Machine-learning estimates, not calculations

compound & theory & remark & work of interfacial separation [J/m2] \\
\hline
LiRhO$_2$(0001) (R-3m)/Si$_3$Ge(210) (P-4m2) [diamond structure (310)] & estimated r2SCAN+rVV10 & - & 1.18 \\
InSe(0001) (P6$_3$/mmc)/La$_2$O$_3$(01-11) (P-3m1) & estimated r2SCAN+rVV10 & - & 0.38 \\
R-3c LaCuO3(10-14) on P4/mbm Ta3B2(110) & estimated r2SCAN+rVV10 & - & 5.81 \\
FePd(001) (P4/mmm)/Mo$_2$GaC(10-10) (P6$_3$/mmc) & estimated r2SCAN+rVV10 & - & 3.95 \\
P63/mmc Re(10-10) on R-3m CdCN2(01-12) & estimated r2SCAN+rVV10 & this method failed a lab check: work of separation & 1.56 \\
Fm-3m LaSe(100) on P-62m CaAgAs(10-10) & estimated r2SCAN+rVV10 & this method failed a lab check: work of separation & 1.25 \\
Ta$_4$AlC$_3$(0001) (P6$_3$/mmc)/La$_4$Ti$_3$O$_{12}$(01-12) (R-3) & estimated r2SCAN+rVV10 & this method failed a lab check: work of separation & 1.5 \\
V$_3$Sn(111) (Pm-3n)/LaPb$_3$(100) (Pm-3m) & estimated r2SCAN+rVV10 & - & 2.23 \\
ZrIr$_3$(100) (Pm-3m)/Cr$_3$Si(100) (Pm-3n) & estimated r2SCAN+rVV10 & - & 5.31 \\
Im-3m Fe(110) on P42/mnm SnO2(100) & estimated r2SCAN+rVV10 & this method failed a lab check: work of separation & 2.99 \\
RuAl(110) (Pm-3m)/NdMg$_2$(110) (Fd-3m) & estimated r2SCAN+rVV10 & - & 3.13 \\
TiSb$_2$(112) (I4/mcm)/WS$_2$(0001) (P6$_3$/mmc) & estimated r2SCAN+rVV10 & this method failed a lab check: work of separation & 0.39 \\
SrRuO$_3$(010) (Pnma)/Ti$_6$Ge$_5$(010) (Ibam) & estimated r2SCAN+rVV10 & - & 3.59 \\
LaRu$_2$(100) (Fd-3m)/Mo$_3$Ga(100) (Pm-3n) & estimated r2SCAN+rVV10 & - & 4.41 \\
LaAlO$_3$(10-14) (R-3c)/BeSe(110) (F-43m) & estimated r2SCAN+rVV10 & - & 1.88 \\
TiW(110) (Fd-3m) [bcc (110)]/Ag(100) (Fm-3m) & estimated r2SCAN+rVV10 & - & 3.05 \\
Pm-3m KMgF3(110) on Fm-3m Rb2PtCl6(110) & estimated r2SCAN+rVV10 & - & 0.37 \\
P63/mmc Zr(0001) on P4/mcc NbTe4(110) & estimated r2SCAN+rVV10 & - & 2.46 \\
Nb$_5$Te$_4$(110) (I4/m)/LiPb(11-20) (R-3m) & estimated r2SCAN+rVV10 & - & 0.6 \\
P-6m2 MoP(10-11) on R3c BiAlO3(11-20) & estimated r2SCAN+rVV10 & this method failed a lab check: work of separation & 2.11 \\
BeO(11-20) (P6$_3$mc)/CdSe(110) (F-43m) & estimated r2SCAN+rVV10 & - & 0.23 \\
ZrS$_2$(0001) (P-3m1)/V$_2$O$_5$(001) (P2$_1$/m) & estimated r2SCAN+rVV10 & - & 0.21 \\
In(001) (I4/mmm)/Ni$_3$Sn$_4$(20-1) (C2/m) & estimated r2SCAN+rVV10 & - & 1.83 \\
Hf$_3$Al$_3$C$_5$(0001) (P6$_3$/mmc)/AlB$_2$(10-12) (P6/mmm) & estimated r2SCAN+rVV10 & - & 2.32 \\
Fd-3m YIr2(111) on P6/mmm ScB2(0001) & estimated r2SCAN+rVV10 & - & 5.67 \\
C2/m TaSb2(10-1) on Pm-3m Cu3Au(100) & estimated r2SCAN+rVV10 & - & 2.06 \\
LaNi$_2$(100) (Fd-3m)/ZrRu(100) (Pm-3m) & estimated r2SCAN+rVV10 & - & 3.53 \\
Mo$_2$N(001) (I4$_1$/amd)/WSi$_2$(001) (I4/mmm) & estimated r2SCAN+rVV10 & - & 3.4 \\
CoSi$_2$(111) (Fm-3m)/CaCd$_2$P$_2$(0001) (P-3m1) & estimated r2SCAN+rVV10 & this method failed a lab check: work of separation & 0.98 \\
NdTe(100) (Fm-3m)/MgAu(110) (Pm-3m) & estimated r2SCAN+rVV10 & - & 1 \\
IrF$_3$(10-14) (R-3c)/AlF$_3$(10-14) (R-3c) & estimated r2SCAN+rVV10 & - & 2.88 \\
Fm-3m K2Pt(111) on R-3 Te4O9(0001) & estimated r2SCAN+rVV10 & - & 1.04 \\